Estimates from a network trained on simulations for real and hypothetical materials:

With ML-r²SCAN+rVV10 with HSE06 band edges, we obtain for Mo(110) on Pb-ended PbTiO3(100) (tetragonal perovskite structure) an electron Schottky barrier of 0.69 eV. With ML-r²SCAN+rVV10 with HSE06 band edges, we obtain for the KBr(110)–Zn(0001) interface an electron Schottky barrier of 2.50 eV. With ML-r²SCAN+rVV10 with HSE06 band edges, we obtain for the BaWO₄(101)–Ir(111) interface an electron Schottky barrier of 3.18 eV. With ML-r²SCAN+rVV10 with HSE06 band edges, we obtain for the NaCl(110)–Ni(001) interface an electron Schottky barrier of 2.27 eV. Calculations on Mo(110) on WO3(−101) (monoclinic tungsten trioxide structure) with ML-r²SCAN+rVV10 with HSE06 band edges yield an electron Schottky barrier of -0.07 eV. With ML-r²SCAN+rVV10 with HSE06 band edges, we obtain for the corundum-structured Ga₂O₃(0001)–Os(0001) interface an electron Schottky barrier of 1.99 eV. With ML-r²SCAN+rVV10 with HSE06 band edges, we obtain for the CaSnO₃(001)–K(110) interface an electron Schottky barrier of 0.17 eV. With ML-r²SCAN+rVV10 with HSE06 band edges, we obtain for Cu3Au(111) on Sc2O3(110) (bixbyite structure) an electron Schottky barrier of 2.53 eV. Calculations on the MgTiO₃(10−14)–CuPd(110) interface with ML-r²SCAN+rVV10 with HSE06 band edges yield an electron Schottky barrier of 1.49 eV. Calculations on Ag(111) on Ta3N5(110) (pseudobrookite structure) with ML-r²SCAN+rVV10 with HSE06 band edges yield an electron Schottky barrier of 0.31 eV. With ML-r²SCAN+rVV10 with HSE06 band edges, we obtain for Bi(0001) on Ta2O5(111) (B-type pentoxide structure) an electron Schottky barrier of 1.08 eV. With ML-r²SCAN+rVV10 with HSE06 band edges, we obtain for the BeO(11−20)–Ru(0001) interface an electron Schottky barrier of 5.32 eV. With ML-r²SCAN+rVV10 with HSE06 band edges, we obtain for Rh(001) on LaScO3(001) (orthorhombic perovskite structure) an electron Schottky barrier of 2.72 eV. With ML-r²SCAN+rVV10 with HSE06 band edges, we obtain for Sb(0001) on ZnGa2O4(001) (spinel structure) an electron Schottky barrier of 1.25 eV. Calculations on the SrO(110)–Pd(111) interface with ML-r²SCAN+rVV10 with HSE06 band edges yield an electron Schottky barrier of 2.37 eV. Calculations on the ZnF₂(110)–Sb(0001) interface with ML-r²SCAN+rVV10 with HSE06 band edges yield an electron Schottky barrier of 0.85 eV.